Estimates, from a fitted model

For each compound: ML-estimated elastic constant c11 [GPa]; ML-estimated polycrystalline shear modulus [GPa]; ML-estimated Young modulus [GPa]; ML-estimated highest optical phonon frequency [THz]; ML-estimated formation enthalpy per atom [eV/at.]
Ca3Nb2Sb2O11, 141 40.4 104 24.8 -2.72
CeAlOs, 165 40.2 108 10.9 -0.54
Pm-3m Al0.8Co6.32W0.704Nb0.176, 261 93 247 9.62 -0.10
Sc3As2Ir, 194 56 145 8.52 -1.22
NdRh4Sb12, 170 49.2 126 6.70 -0.46
CuCoNi, 243 67 182 8.78 0.00
Ti(CrO4)2, 125 28.2 71 29.8 -2.03
NbCrV, 306 60 164 10.7 -0.04
TmAgS2, 110 24.9 66 8.68 -1.52
Ge0.9Si0.1O2, 97 36.4 90 30.7 -2.06
Pm-3n Ir3Os, 641 229 556 5.94 -0.02
P6_3/mmc RbScTe2, 58 19.2 47.6 6.91 -1.43
Hg2MoSe4, 51 13.7 35.4 10.2 -0.37
Ba7Nb2NiSb2O18, 174 55 141 24.1 -2.78
Sr0.9Ba0.1, 18.0 5.8 14.2 3.34 -0.02
GdEr3N4, 312 122 285 13.7 -1.91
Ba7Mn3N2O15, 101 31.1 80 32.1 -2.37
CHf2PrGa2, 228 72 179 15.3 -0.72
ZrRu2Si2, 333 99 258 14.2 -0.86
CaAg3I3Br2, 33.1 6.9 18.4 5.71 -0.92
Ba2AsCl, 57 16.8 41.7 5.18 -1.92
Mo3Sb0.8Te6.2, 114 29.4 73 8.73 -0.31
Fm-3m FeNiN, 262 71 189 18.0 -0.07
Cu0.97Au0.03, 173 48.8 129 7.73 -0.01
Mg0.95Ca0.05Rb, 12.9 3.58 8.8 6.49 0.03
MoInV, 243 76 195 8.36 -0.03
RhAu, 262 58 158 5.55 0.12
Cu0.99Au0.01, 170 48.5 128 7.59 -0.01
Mn0.9506Mg0.0294Fe0.01Ca0.01SeO3, 91 26.8 66 24.5 -1.48
H4CAs2O, 15.2 5.4 13.6 82.8 -0.22
YbHgF4, 145 27.8 76 12.8 -3.18
F2, 6.3 3.52 8.9 33.2 -0.22